Surrogate-model predictions

| Compound | Functional | Work of separation [J/m²] |
|---|---|---|
| HfB$_{12}$(111)/BaPd(010) junction | ML-estimated r2SCAN+rVV10 | 2 |